* a-SiO₂/a-HfO₂ interface with Ta–Ag oxide interlayer (cation ratio 75:25): ML-r²SCAN (remark: a learned potential made the glass; this method failed a lab check; the HfO2 is largely crystalline) Vt shift -0.496 V
* a-SiO₂/a-HfO₂ interface with Ta–Lu oxide interlayer (cation ratio 50:50): ML-r²SCAN (remark: a learned potential made the glass; this method failed a lab check; the HfO2 is largely crystalline) Vt shift -0.075 V
* a-SiO₂/a-HfO₂ interface with Dy–Sr oxide interlayer (cation ratio 75:25): ML-r²SCAN (remark: a learned potential made the glass; this method failed a lab check; the HfO2 is largely crystalline) Vt shift -0.622 V
* a-SiO₂/a-HfO₂ interface with Ga–V oxide interlayer (cation ratio 75:25): ML-r²SCAN (remark: a learned potential made the glass; this method failed a lab check; the HfO2 is largely crystalline) Vt shift 0.076 V
* a-SiO₂/a-HfO₂ interface with Sr–Al oxide interlayer (cation ratio 75:25): ML-r²SCAN (remark: a learned potential made the glass; this method failed a lab check; the HfO2 is largely crystalline) Vt shift -0.889 V
* a-SiO₂/a-HfO₂ interface with La–Nb oxide interlayer (cation ratio 75:25): ML-r²SCAN (remark: a learned potential made the glass; this method failed a lab check; the HfO2 is largely crystalline) Vt shift -0.504 V
* a-SiO₂/a-HfO₂ interface with Be–Hg oxide interlayer (cation ratio 75:25): ML-r²SCAN (remark: a learned potential made the glass; this method failed a lab check; the HfO2 is largely crystalline) Vt shift -0.323 V
* a-SiO₂/a-HfO₂ interface with Sn–Sr oxide interlayer (cation ratio 50:50): ML-r²SCAN (remark: a learned potential made the glass; this method failed a lab check; the HfO2 is largely crystalline) Vt shift -0.634 V
* SiO₂/HfO₂ (amorphous, oxide dipole layer with Mg/Zr = 50/50, Mg + Zr dose: 3.6×10¹⁴ atoms/cm²): ML-r²SCAN (remark: a learned potential made the glass; this method failed a lab check; the HfO2 is largely crystalline) Vt shift -0.186 V
* amorphous SiO2/HfO2 with an oxide layer of 75% Sm and 25% Al: ML-r²SCAN (remark: a learned potential made the glass; this method failed a lab check; the HfO2 is largely crystalline) Vt shift -0.389 V
* a-SiO₂/a-HfO₂ interface with La–Tl oxide interlayer (cation ratio 50:50): ML-r²SCAN (remark: a learned potential made the glass; this method failed a lab check; the HfO2 is largely crystalline) Vt shift -0.916 V
* a-SiO₂/a-HfO₂ interface with Nd–P oxide interlayer (cation ratio 50:50): ML-r²SCAN (remark: a learned potential made the glass; this method failed a lab check; the HfO2 is largely crystalline) Vt shift -0.439 V
* a-SiO₂/a-HfO₂ interface with Ca–Dy oxide interlayer (cation ratio 50:50): ML-r²SCAN (remark: a learned potential made the glass; this method failed a lab check; the HfO2 is largely crystalline) Vt shift -0.663 V
* a-SiO₂/a-HfO₂ interface with Na–Pb oxide interlayer (cation ratio 75:25): ML-r²SCAN (remark: a learned potential made the glass; this method failed a lab check; the HfO2 is largely crystalline) Vt shift -1.461 V
* amorphous SiO2/HfO2 with an oxide layer of 75% P and 25% Ga: ML-r²SCAN (remark: a learned potential made the glass; this method failed a lab check; the HfO2 is largely crystalline) Vt shift -0.298 V
* a-SiO₂/a-HfO₂ interface with Ge–Li oxide interlayer (cation ratio 75:25): ML-r²SCAN (remark: a learned potential made the glass; this method failed a lab check; the HfO2 is largely crystalline) Vt shift -0.387 V
* a-SiO₂/a-HfO₂ interface with Ce–In oxide interlayer (cation ratio 50:50): ML-r²SCAN (remark: a learned potential made the glass; this method failed a lab check; the HfO2 is largely crystalline) Vt shift -0.341 V
* a-SiO₂/a-HfO₂ interface with Sr–Gd oxide interlayer (cation ratio 75:25): ML-r²SCAN (remark: a learned potential made the glass; this method failed a lab check; the HfO2 is largely crystalline) Vt shift -1.007 V
* a-SiO₂/a-HfO₂ interface with In–Ce oxide interlayer (cation ratio 75:25): ML-r²SCAN (remark: a learned potential made the glass; this method failed a lab check; the HfO2 is largely crystalline) Vt shift -0.244 V
* a-SiO₂/a-HfO₂ interface with Zr–Ta oxide interlayer (cation ratio 75:25): ML-r²SCAN (remark: a learned potential made the glass; this method failed a lab check; the HfO2 is largely crystalline) Vt shift -0.100 V
* amorphous SiO2/HfO2 with an oxide layer of 75% La and 25% Cs: ML-r²SCAN (remark: a learned potential made the glass; this method failed a lab check; the HfO2 is largely crystalline) Vt shift -0.960 V
* a-SiO₂/a-HfO₂ interface with Sr–Zr oxide interlayer (cation ratio 75:25): ML-r²SCAN (remark: a learned potential made the glass; this method failed a lab check; the HfO2 is largely crystalline) Vt shift -0.946 V
* a-SiO₂/a-HfO₂ interface with Cs–Ag oxide interlayer (cation ratio 75:25): ML-r²SCAN (remark: a learned potential made the glass; this method failed a lab check; the HfO2 is largely crystalline) Vt shift -2.022 V
* a-SiO₂/a-HfO₂ interface with Nb–Tc oxide interlayer (cation ratio 75:25): ML-r²SCAN (remark: a learned potential made the glass; this method failed a lab check; the HfO2 is largely crystalline) Vt shift -0.294 V
* amorphous SiO2/HfO2 with an oxide layer of V: ML-r²SCAN (remark: a learned potential made the glass; this method failed a lab check; the HfO2 is largely crystalline) Vt shift -0.233 V
* a-SiO₂/a-HfO₂ interface with La–Zr oxide interlayer (cation ratio 50:50): ML-r²SCAN (remark: a learned potential made the glass; this method failed a lab check; the HfO2 is largely crystalline) Vt shift -0.400 V
* amorphous SiO2/HfO2 with an oxide layer of 50% Ba and 50% Tb: ML-r²SCAN (remark: a learned potential made the glass; this method failed a lab check; the HfO2 is largely crystalline) Vt shift -0.958 V
* a-SiO₂/a-HfO₂ interface with La–Tc oxide interlayer (cation ratio 50:50): ML-r²SCAN (remark: a learned potential made the glass; this method failed a lab check; the HfO2 is largely crystalline) Vt shift -0.470 V
* amorphous SiO2/HfO2 with an oxide layer of 75% Sr and 25% Sm: ML-r²SCAN (remark: a learned potential made the glass; this method failed a lab check; the HfO2 is largely crystalline) Vt shift -1.026 V
* a-SiO₂/a-HfO₂ interface with B–Nb oxide interlayer (cation ratio 75:25): ML-r²SCAN (remark: a learned potential made the glass; this method failed a lab check; the HfO2 is largely crystalline) Vt shift -0.137 V
* a-SiO₂/a-HfO₂ interface with Ga–Tc oxide interlayer (cation ratio 50:50): ML-r²SCAN (remark: a learned potential made the glass; this method failed a lab check; the HfO2 is largely crystalline) Vt shift -0.064 V
* a-SiO₂/a-HfO₂ interface with Ho–Sc oxide interlayer (cation ratio 75:25): ML-r²SCAN (remark: a learned potential made the glass; this method failed a lab check; the HfO2 is largely crystalline) Vt shift -0.303 V